# Approximate values from a learned model for materials that may not exist

The (010) face of NaGaH4 (#18) was studied in ML-r2SCAN, where its VBM depth below vacuum equals 6.74 eV. Within ML-r²SCAN+U+rVV10, the (100) surface of CsTeTcO7 (Cmc21) is found to have a VBM depth below vacuum of 7.23 eV. The (110) face of Cu2SiTe3 (#9) was studied in ML-r2SCAN, where its VBM depth below vacuum equals 4.83 eV. The (103) face of Sn(OH)Br (#82) was studied in ML-r²SCAN+rVV10, where its VBM depth below vacuum equals 5.98 eV. The (010) face of BaTcO4 (#63) was studied in ML-r²SCAN+U+rVV10, where its VBM depth below vacuum equals 4.48 eV. Within ML-r2SCAN, the (010) face of Ca2LaRuO6 (#7) is found to have a VBM depth below vacuum of 5.22 eV. The (111) surface of Gd3TiO6 (Ia-3) was studied in ML-r2SCAN, where its VBM depth below vacuum equals 2.98 eV. Within ML-r²SCAN+rVV10, the (001) face of TlNBr3 (#62) is found to have a VBM depth below vacuum of 6.71 eV. Within ML-r²SCAN+rVV10, the (001) surface of ZrTiSb2S7 (P-1) is found to have a VBM depth below vacuum of 5.99 eV. The (001) face of TlSmW2O8 (#12) was studied in ML-r2SCAN (remark: 4f levels left out), where its VBM depth below vacuum equals 6.51 eV. Within ML-r²SCAN+rVV10, the (010) face of Al4Se3 (#58) is found to have a VBM depth below vacuum of 4.93 eV. Within ML-r2SCAN, the (0001) face of MgZrO3 (#148) is found to have a VBM depth below vacuum of 6.09 eV. The (100) surface of SnMoO4 (C2) was studied in ML-r2SCAN, where its VBM depth below vacuum equals 6.14 eV. The (001) face of ordered RbGa0.5In0.5Se2 (#15) was studied in ML-r2SCAN, where its VBM depth below vacuum equals 4.86 eV. The (71-2) face of ordered CsK2.5Li0.5IrO4 (#12) was studied in ML-r2SCAN, where its VBM depth below vacuum equals 2.04 eV. The (11-20) face of PbSnSi4N8 (#160) was studied in ML-r²SCAN+rVV10, where its VBM depth below vacuum equals 5.62 eV. Within ML-r2SCAN, the (011) face of Rb3Rh2Te4 (#14) is found to have a VBM depth below vacuum of 3.29 eV. Within ML-LDA, the (13-1) surface of NaSiBi2BO7 (Cc) is found to have a VBM depth below vacuum of 5.77 eV. The (114) face of ordered KMg0.5Cd0.5Sb (#115) was studied in ML-r2SCAN, where its VBM depth below vacuum equals 3.47 eV. The (001) face of Ag2CdSiSe4 (#121) was studied in ML-r2SCAN, where its VBM depth below vacuum equals 5.18 eV. Within ML-r²SCAN+rVV10, the (102) face of ordered Al2Ge0.5Sn0.5Te (#121) is found to have a VBM depth below vacuum of 4.99 eV. The (131) face of Sr2Li2HgBi2S9 (#64) was studied in ML-r2SCAN, where its VBM depth below vacuum equals 5.09 eV. The (100) face of Cs3CuCl5 (#127) was studied in ML-r²SCAN+rVV10, where its VBM depth below vacuum equals 5.34 eV. Within ML-r2SCAN, the (30-1) face of KBe2F5 (#5) is found to have a VBM depth below vacuum of 8.94 eV. The (20-1) face of MgSnSiO5 (#11) was studied in ML-r2SCAN, where its VBM depth below vacuum equals 7.21 eV. Within ML-r2SCAN, the (101) surface of K4PbO3(O2) (P-1) is found to have a VBM depth below vacuum of 3.39 eV. Within ML-r2SCAN, the (10-12) surface of SrAgAs (P63/mmc) is found to have a VBM depth below vacuum of 3.41 eV. Within ML-r2SCAN, the (100) face of Y3SbO7 (#2) is found to have a VBM depth below vacuum of 5.27 eV. Within ML-r2SCAN, the (100) face of TiSbCO5 (#14) is found to have a VBM depth below vacuum of 6.12 eV. Within ML-r2SCAN, the (100) surface of Sr3Sc2(AsO4)4 (P21/c) is found to have a VBM depth below vacuum of 6.81 eV. Within ML-r2SCAN, the (010) face of GeTa2MoO7(AsO4)2 (#13) is found to have a VBM depth below vacuum of 8.48 eV. Within ML-r2SCAN, the (120) face of ordered MgSe0.5S0.5 (#33) is found to have a VBM depth below vacuum of 6.50 eV.